Surrogate-model predictions for materials that may not exist (not calculations).

* C (space group Fd-3m), Pd on C's site: ML-DFT-HSE06 (remark: further charges may be stable) donor level (+/0) above Ev 1.19 eV
* TiSnO4 (space group I41md), interstitial H: ML-DD-RSH-CAM (remark: further charges may be stable) donor level (+/0) above Ev 3.69 eV